Calculated results with some random noise added

Formula  Symmetry  System  Functional  Result
monoclinic HfO2  P21/c  W in place of one Hf atom  approximate HSE06  +2/+1 thermodynamic level (from VBM) 3 eV
HfZrO4  Pc  complex of a single H interstitial and an interstitial H atom at nearest-neighbour separation, an ordered alloy  approximate HSE06  transition level above valence band (+2/0) 4.16 eV